Estimates for ideal, clean interfaces

- SrHg(111) (Pm-3m) covered by HfRu(110) (Pm-3m): surrogate r2SCAN+rVV10 ideal work of separation 2.04 J m⁻²
- TbMg(100) (Pm-3m) covered by YH₂(111) (Fm-3m): surrogate r2SCAN+rVV10 ideal work of separation 1.72 J m⁻²